At the ML-DFT (r2SCAN) level, a-Co₇₀Fe₁₃B₁₇ (remark: a learned potential made the glass; the modulus is about 15% above a fully relaxed glass's) shows a Young modulus of 172 GPa. According to ML-r2SCAN+rVV10, amorphous Ni63Y25Nb12 oxide (remark: a learned potential made the glass) has a Young modulus of 105 GPa. At the ML-r2SCAN+rVV10 level, non-crystalline Pb₀.₃₈Hf₀.₃₁Zr₀.₃₁O₀.₈₁N₀.₅₄ (remark: a learned potential made the glass) shows a Young modulus of 91 GPa. According to ML-r2SCAN+rVV10, non-crystalline 55ZnO–45SiO₂ (mol%) (remark: a learned potential made the glass) has a Young modulus of 75 GPa. At the ML-DFT (r2SCAN) level, a-W₅₆B₃₄Mn₁₀ (remark: a learned potential made the glass; the modulus is about 15% above a fully relaxed glass's) shows a Young modulus of 274 GPa. According to ML-r2SCAN+rVV10, non-crystalline Si₄₄Ge₃₂Sb₃Se₂₁ (remark: a learned potential made the glass) has a Young modulus of 71 GPa. According to ML-r2SCAN+rVV10, non-crystalline Ge₅₆Sb₄Se₃₁Te₉ (remark: a learned potential made the glass) has a Young modulus of 38.1 GPa. At the ML-r2SCAN+rVV10 level, amorphous Ta54Hf28Si18 oxide (remark: a learned potential made the glass) shows a Young modulus of 93 GPa. According to ML-r2SCAN+rVV10, non-crystalline 55ZrO₂–34HfO₂–11WO₃ (mol%) (remark: a learned potential made the glass) has a Young modulus of 124 GPa. At the ML-r2SCAN+rVV10 level, non-crystalline 69.5Ta₂O₅–30.5BaO (mol%) (remark: a learned potential made the glass) shows a Young modulus of 77 GPa. At the ML-DFT (r2SCAN) level, a-Co₇₆Nb₂₄ (remark: a learned potential made the glass; the modulus is about 15% above a fully relaxed glass's) shows a Young modulus of 157 GPa. At the ML-r2SCAN+rVV10 level, non-crystalline 59.2ZnO–21.8Ga₂O₃–19In₂O₃ (mol%) (remark: a learned potential made the glass) shows a Young modulus of 100 GPa. According to ML-r2SCAN+rVV10, non-crystalline Ga₂₇Ge₁₁Te₄₈Se₁₄ (remark: a learned potential made the glass) has a Young modulus of 27.1 GPa. At the ML-r2SCAN+rVV10 level, non-crystalline 29In₂O₃–47.7ZnO–23.2SnO₂ (mol%) (remark: a learned potential made the glass) shows a Young modulus of 108 GPa. At the ML-r2SCAN+rVV10 level, non-crystalline Al₀.₈₇B₀.₁₃O₀.₈₁₄N₀.₄₅₈ (remark: a learned potential made the glass) shows a Young modulus of 179 GPa. According to ML-r2SCAN+rVV10, amorphous Al87B13 oxide (remark: a learned potential made the glass) has a Young modulus of 151 GPa. At the ML-r2SCAN+rVV10 level, non-crystalline Ge₁₉Sb₁₀Ag₁₂Te₅₉ (remark: a learned potential made the glass) shows a Young modulus of 26.9 GPa. According to ML-r2SCAN+rVV10, non-crystalline Al₀.₇₁Mg₀.₁₇Ti₀.₁₂O₀.₈N₀.₄₅ (remark: a learned potential made the glass) has a Young modulus of 167 GPa. At the ML-DFT (r2SCAN) level, a-Ni₅₆W₂₈Hf₁₆ (remark: a learned potential made the glass; the modulus is about 15% above a fully relaxed glass's) shows a Young modulus of 151 GPa. At the ML-DFT (r2SCAN) level, a-Fe₄₆B₃₄Co₁₅Mo₅ (remark: a learned potential made the glass; the modulus is about 15% above a fully relaxed glass's) shows a Young modulus of 212 GPa. According to ML-r2SCAN+rVV10, non-crystalline Ge₂₄In₂₁Se₅₅ (remark: a learned potential made the glass) has a Young modulus of 31.1 GPa. At the ML-r2SCAN+rVV10 level, amorphous Mo56Zr44 oxide (remark: a learned potential made the glass) shows a Young modulus of 67 GPa. At the ML-r2SCAN+rVV10 level, amorphous Ge73Zn13Si9Ta5 oxide (remark: a learned potential made the glass) shows a Young modulus of 52.1 GPa. According to ML-r2SCAN+rVV10, non-crystalline Ge₄₁In₁₀Te₄₉ (remark: a learned potential made the glass) has a Young modulus of 31.0 GPa.